* ordered Mg0.5Hg0.5S (01-18) surface (R-3m), from the bulk band edges: ML-HSE06 ionization energy 6.55 eV
* amorphous Ca-Ti (44 at.% Ti, balance Ca): ML-r²SCAN (remark: a learned potential made the glass; the modulus is about 15% above a fully relaxed glass's) Young's modulus 25.2 GPa
* WRh3 on 6H-SiC(0001): ML-r2SCAN with HSE06 band edges (remark: this method failed a lab check) electron barrier 1.62 eV
* amorphous Mg41Ta27Al18Sb14 oxide: ML-r²SCAN (remark: a learned potential made the glass) formation energy -2.81 eV/atom